Machine-learning estimates, not calculations

estimated r2SCAN+rVV10 gives the VRh3(111)/PbI2(0001) [4H polytype] interface (remark: this method failed a lab check: work of separation) an ideal work of separation of 0.72 J/m2.

estimated r2SCAN+rVV10 predicts that Pm-3m TbHg(100) on Fm-3m Rb2O(100) (remark: this method failed a lab check: work of separation) has an ideal work of separation of 0.95 J/m2.

estimated r2SCAN+rVV10 predicts that the MoP2(010)/Ac(111) interface has an ideal work of separation of 2.52 J/m2.

estimated r2SCAN+rVV10 gives Ti(0001) bonded to HfO2(210) (polar orthorhombic hafnia type) (remark: this method failed a lab check: a work of adhesion's change between two substrates) an ideal work of separation of 2.51 J/m2.

estimated r2SCAN+rVV10 predicts that the InN(11-20)/RuP2(101) interface has an ideal work of separation of 2.92 J/m2.

estimated r2SCAN+rVV10 gives Pt(111) bonded to rock salt-type LiF(110) (remark: this method failed a lab check: a work of adhesion's change between two substrates) an ideal work of separation of 0.62 J/m2.

estimated r2SCAN+rVV10 gives P4/mmm NbIr(101) on Pm-3m YAg(100) an ideal work of separation of 3.57 J/m2.

estimated r2SCAN+rVV10 predicts that Ba(110) bonded to FeB-type TiB(101) (remark: this method has passed no lab check, and failed one on pairs that react) has an ideal work of separation of 2 J/m2.

estimated r2SCAN+rVV10 gives Pmmn CuTe(001) on P63/mmc Ti2AlN(0001) an ideal work of separation of 2.19 J/m2.

estimated r2SCAN+rVV10 predicts that the Pt(111)/CoB(001) interface has an ideal work of separation of 4.47 J/m2.

estimated r2SCAN+rVV10 gives the Mo2B(001)/SrBi2Ta2O9(100) interface (remark: this method failed a lab check: work of separation) an ideal work of separation of 3.82 J/m2.

estimated r2SCAN+rVV10 gives P-43m Cu3TaTe4(100) on I4/mmm Ba2ZrO4(001) an ideal work of separation of 0.82 J/m2.